{"compound": "V3InPt12C2", "space_group": "Immm", "method": "ML-r2SCAN", "V/N [Å^3/atom]": 15}
{"compound": "monoclinic Mg1 Mo4 Nb5", "space_group": "C2/m", "method": "ML-r2SCAN+rVV10", "V/N [Å^3/atom]": 17}
{"compound": "orthorhombic Ge5 Ir3 La2", "space_group": "Ibam", "method": "ML-r2SCAN", "V/N [Å^3/atom]": 19}
{"compound": "cubic Gd1 N4 Ti3", "space_group": "Pm-3m", "method": "ML-r2SCAN", "V/N [Å^3/atom]": 11}
{"compound": "orthorhombic Ge6 Si5 Y3", "space_group": "Immm", "method": "ML-r2SCAN", "V/N [Å^3/atom]": 19}
{"compound": "tetragonal Ho2 Ir4 P1 Sb3", "space_group": "P-4m2", "method": "ML-r2SCAN", "V/N [Å^3/atom]": 20}
{"compound": "orthorhombic Sr1 Y6 Zn2", "space_group": "Pnma", "method": "ML-r2SCAN", "V/N [Å^3/atom]": 30}
{"compound": "triclinic Cd1 Hg3 Mg16 S4 Te16", "space_group": "P-1", "method": "ML-r2SCAN", "V/N [Å^3/atom]": 32}
{"compound": "rhombohedral Mo3 Pt2 Ta8 V14 W21", "space_group": "R32", "method": "ML-r2SCAN", "V/N [Å^3/atom]": 15}
{"compound": "cubic C1 Ga2 Nb4", "space_group": "Fd-3m", "method": "ML-r2SCAN", "V/N [Å^3/atom]": 15}
{"compound": "orthorhombic Ir1 Lu1 O3", "space_group": "Pnma", "method": "ML-r2SCAN", "V/N [Å^3/atom]": 11}
{"compound": "Ti2Ru3Sb", "space_group": "P-3m1", "method": "ML-r2SCAN", "V/N [Å^3/atom]": 15}